crystal, space group, case, theory, result
PaCuCsTe₃, No. 9, temperature: 300, ML-r2SCAN, mean lattice thermal conductivity with one isotope of each element at 300 K by the Boltzmann equation in r2SCAN 0.74 W/(m K)
AgHoS₂, No. 62, calculated at 300 K, ML-r2SCAN, isotopically pure lattice thermal conductivity 1.09 W/(m K)